| compound | symmetry | case | method | remark | result |
|---|---|---|---|---|---|
| non-crystalline As33Sb23Se11S33 | - | - | ML-r2SCAN+D3 | a learned potential made the glass | estimated gap without tail states 1.58 eV |
| amorphous Si61Ta28Ti11 oxynitride with 39% N | - | - | ML-HSE06 | a learned potential made the glass | estimated gap with tail states 3.10 eV |
| triclinic C22H24O6S2 | P-1 | N substituting for O (NO) | ML-r2SCAN with HSE06 band edges | further charges may be stable | transition level above valence band (0/-1) 2.58 eV |
| Ba2Zr6B3TeC2 | I4mm | (101) surface | ML-r2SCAN+rVV10 | - | work function 2.93 eV |
| Pna21 BeSiN2(010) on top of P63/mmc MgMoN2(10-12) | - | - | ML-r2SCAN+rVV10 with HSE06 band edges | - | valence offset (film less substrate) -2.96 eV |
| orthorhombic Ca3GaP | Pnma | (112) surface plane | ML-r2SCAN+rVV10 | - | surface energy 0.76 J/m2 |
| orthorhombic LaBSe3 | Pna21 | La_i migration, ion charge: 2, path: the easiest | ML-r2SCAN on a learned potential's paths | - | migration barrier 1.12 eV |
| monoclinic Cu6Al5 | C2/c | Cu_i migration, path: the easiest | ML-r2SCAN on a learned potential's paths | - | migration barrier 0.26 eV |